Machine-learning estimates, not calculations

crystal	method	remark	ideal work of separation (W$_{sep}$) [J m-2]
Nb$_{3}$B$_{2}$(100) deposited on argon(110)	ML-r²SCAN+rVV10	this method failed a lab check: work of separation	0.2
potassium(100) deposited on dimolybdenum nitride (001)	ML-r²SCAN+rVV10	-	0.8
Ti$_{3}$AlN(110) deposited on hafnium dodecaboride (110)	ML-r²SCAN+rVV10	-	5.8
YGe$_{3}$(021) deposited on gallium(100)	ML-r²SCAN+rVV10	-	1.3